* KRb3Sb4O12 in P-1: ML-r²SCAN directionally averaged lattice thermal conductivity κl at 300 K for a monoisotopic composition (Peierls–Boltzmann equation, r2SCAN) 1.3 W/m·K
* C9 Cl7 F1 O4 in P-1, triclinic: ML-r2SCAN+rVV10 estimated band gap Eg 3.0 eV
* Ag3 Mn2 in P4/m, tetragonal, (1 0 0) face: an ML model of the study of adsorption in HSE06 (starting from r2SCAN's structures) energy of hydrogen adsorption with the Heyd–Scuseria–Ernzerhof (HSE06) functional -0.1 eV
* As2 Ca1 Ge1 O8 in C2/c, monoclinic: ML-r²SCAN mean linear CTE at 300 K 9 ppm/K
* Pnma Bi₂S₃ (100) covered by R3m InSe (0001): ML-r2SCAN+rVV10 (remark: this method failed a lab check) work per unit area to separate the interface into two free surfaces 0.2 J m⁻²
* Lu3 N4 Na2 in R-3m, rhombohedral, (0001) face: ML-r²SCAN vacuum work function 2.9 eV
* Br1 F3 K1 Sb1 in P-1, triclinic: ML-r²SCAN static dielectric constant κ 9
* K₀.₅Ag₀.₅NbO₃–KNbO₃ heterointerface, pseudomorphic on K₀.₅Ag₀.₅TaO₃(001): an ML model of a dielectric-dependent hybrid + spin-orbit coupling (remark: this method failed a lab check) Ev(K₀.₅Ag₀.₅NbO₃) - Ev(KNbO₃) 0.3 eV
* film of crystalline Ir₃Zn on HfO₂, with 4.5 O/nm² at the interface: ML-r²SCAN (remark: a learned potential made the glass) unrelaxed interfacial separation energy per unit area 2.0 J m⁻²
* Pt2 Se6 Te1 in C2/m, monoclinic, at T = 300 K: ML-r2SCAN+rVV10 lattice contribution to thermal conductivity in the isotopically pure limit 11 W/m·K
* Ca2CdAs2 in Cmc21, C on As's site: ML-HSE (remark: further charges may be stable) acceptor ionization energy (0/-) 0.2 eV
* Cu3 Fe8 Mn1 O16 in P-4m2, tetragonal: ML-r2SCAN+U hole effective mass mp* 2.5 m_0
* amorphous Ge30In39Te23Se8: ML-r2SCAN+rVV10 (remark: a learned potential made the glass) mass per unit volume 5.9 g/cm^3
* Ba1 Ge2 P2 in P4/n, tetragonal: ML-r²SCAN mean linear CTE at 300 K 12 ppm/K
* Fdd2 PtF₄ (010)/P6₃mc PbI₂ (0001) [4H polytype] heterojunction: ML-r2SCAN+rVV10 with HSE06 band edges Ev(PtF₄) - Ev(PbI₂) -2.2 eV
* amorphous Ga32Si9S32Te27: ML-r2SCAN+D3 (remark: a learned potential made the glass) E_form -0.4 eV per atom
* O3 Sn1 Zr1 in Pnma, orthorhombic, neutral Sn vacancy (V_Sn), Sn-rich limit: ML-r2SCAN+rVV10 ΔEf 2.7 eV
* Cd2 Mg1 Sb2 in P4₂/nmc, tetragonal, (1 0 1) face, from the bulk band edges: ML-HSE ionization energy 4.4 eV
* O10 Sb1 Ta1 V2 in P2₁, monoclinic, (1 0 -1) face: ML-r2SCAN+U+rVV10 ionization energy 8.4 eV
* Cu(001) on PbF2(110) (fluorite structure): ML-r2SCAN+rVV10 (remark: this method failed a lab check) reversible work per unit area to separate the interface into two free surfaces 0.6 J m⁻²
* Mg3Ge5As6 in R3: ML-r2SCANh static dielectric constant κ 13
* silicon disulfide (SiS₂) in I4₁/acd, tetragonal, Si vacancy (V_Si), Δμ at the growth limit of lowest defect ΔHf: ML-r2SCAN+rVV10 with HSE06 band edges (remark: further charges may be stable) formation energy with the Fermi level at midgap 2.3 eV
* In2 Pd1 Sr1 in Cmcm, orthorhombic, (1 0 0) face: ML-r²SCAN vacuum work function 3.7 eV
* AlLi2Si2 in I4/mmm, neutral Li vacancy, Li-rich: ML-r²SCAN ΔEf 1.0 eV
* Nb1 Sn2 Ti5 in Cccm, orthorhombic: ML-r²SCAN plasma frequency 2.2 eV
* c-boron nitride, interstitial H (Hᵢ), Δμ at the growth limit of lowest defect ΔHf: ML-r2SCAN with HSE06 band edges (remark: further charges may be stable) formation energy with the Fermi level at midgap 5.0 eV
* film of crystalline Hf₃BaTa₄ on Al₂O₃: ML-r²SCAN (remark: a learned potential made the glass; this method failed a lab check) effective metal work function 3.4 eV
* CoGaAs in R-3m: ML-r²SCAN plasma frequency 4.7 eV
* Mn1 O6 Ra2 W1 in Fm-3m, cubic: ML-r2SCAN+U (remark: without LO-TO splitting) highest-frequency Γ mode without LO–TO splitting 790 cm⁻¹
* β-Ga₂O₃–β-Al₁.₂₅Ga₀.₇₅O₃ heterointerface, pseudomorphic on β-AlLuO₃(001): an ML model of a dielectric-dependent hybrid + spin-orbit coupling (remark: this method failed a lab check) Ev(β-Ga₂O₃) - Ev(β-Al₁.₂₅Ga₀.₇₅O₃) 0.2 eV
* Sc2InO4F in C2/m: an ML model of a calculation of effective masses (r2SCAN on HSE06's structure, without spin-orbit coupling) average hole effective mass 2.6 m_0
* Ba2 Ge1 S10 Sb4 in P4₂/mbc, tetragonal, Sr dopant on a Ba site (Sr_Ba), Δμ at the growth limit of lowest defect ΔHf: ML-r2SCAN+rVV10 with HSE06 band edges (remark: further charges may be stable) formation energy with the Fermi level at midgap 0.1 eV